# Output of a DFT surrogate for known or invented materials (not calculations)

At the ML-r2SCAN level, Sc/Ta site exchange in ScTa₃C₄ in Pm3̄m, #221 (charge: 0) shows a formation energy of a close antisite pair of -0.08 eV.

According to ML-r2SCAN+rVV10, aluminium antimonide (AlSb) in F4̄3m, #216 (temperature: 300) has a lattice contribution to the thermal conductivity at 300 K (directional average, single isotope per element, r2SCAN + BTE) of 62 W m-1 K-1.

According to ML-r2SCAN, YMg2In in F-43m has a bulk elastic modulus of 52 GPa.

At the ML-r2SCAN level, Ag₂InGaS₄ in I4̄2m, #121 shows a predicted VBM–CBM gap of 0.87 eV.

According to ML-r2SCAN, the (11̄0) surface plane of La₂YSc₆N₉ in P1, #1 has a VBM depth below vacuum of 3.09 eV.

At the ML-r2SCAN level, Na₁₃P₄N₁₀Cl₃ in Fm3̄m, #225 shows a modulus of elasticity in shear of 31.5 GPa.

According to ML-r2SCAN, Sc₂YSbO₇ in Imma, #74 (T = 300 K) has a lattice thermal conductivity κ_l in the absence of isotopic disorder of 2.31 W m-1 K-1.

According to ML-r2SCAN, Hf₂Ir₂Al in Immm, #71 has a modulus of elasticity in shear of 55 GPa.

At the ML model of a dielectric-dependent hybrid + SOC level, a BiAl₀.₂₅Lu₀.₇₅O₃/Ba₀.₅Sr₀.₅ZrO₃ heterostructure, pseudomorphic on BaSnO₃(001) (remark: this method failed a lab check) shows a conduction-band edge of Ba₀.₅Sr₀.₅ZrO₃ above that of BiAl₀.₂₅Lu₀.₇₅O₃ of 0.88 eV.

At the ML-r2SCAN+rVV10 level, a Ni(001) coating on TaB(111) (CrB structure) (remark: this method failed a lab check) shows an interface separation energy of 5.01 J/m².

According to ML-r2SCAN, Mg₂Rh₆N in P4mm, #99 has a modulus of elasticity in shear of 95 GPa.

At the ML model of a dielectric-dependent hybrid + SOC level, a PbZrO₃/SrHf₀.₇₅Ti₀.₂₅O₃ heterostructure, pseudomorphic on Sr₀.₅Pb₀.₅ZrO₃(001) (remark: this method failed a lab check) shows a conduction-band edge of SrHf₀.₇₅Ti₀.₂₅O₃ above that of PbZrO₃ of 0.24 eV.

At the ML model of a dielectric-dependent hybrid + SOC level, Ba0.5Ca0.5Hf0.25Ti0.75O3/LaScO3 on LaScO3(001) (remark: this method failed a lab check) shows a conduction-band edge of LaScO₃ above that of Ba₀.₅Ca₀.₅Hf₀.₂₅Ti₀.₇₅O₃ of 2.59 eV.

According to ML-r2SCAN, TaB2 on 6H-SiC(000-1) has an interface energy E_int of 1.29 J/m².

According to ML-r2SCAN, amorphous SiO₂/HfO₂ with a mixed-oxide dipole layer (50% Ag, 50% Ho, 10.9×10¹⁴ cations/cm²) (remark: a learned potential made the glass; this method failed a lab check; the HfO2 is largely crystalline) has a threshold-voltage change (ΔV_TH) of -0.828 V.

According to ML-r2SCAN with HSE06 band edges, a substitutional fluorine impurity at the sulfur site in zinc(II) sulfide (ZnS) in F4̄3m, #216 (in the growth environment that most promotes this defect) (remark: further charges may be stable) has a formation energy (E_F = E_g/2) of 0.97 eV.